Mo5 Nb7 O24 V4 (No. 4) | ML-r²SCAN | formation energy -2.43 eV/atom